Estimates for ideal, clean interfaces

P-6m2 LiPd(0001) on I4/mmm MoSi2(110) by estimated r²SCAN+rVV10 => ideal work of separation (W_sep) 3.16 J m-2
I4/mcm Zr2Ni(211) on Im-3m W(110) by estimated r²SCAN+rVV10 => ideal work of separation (W_sep) 5 J m-2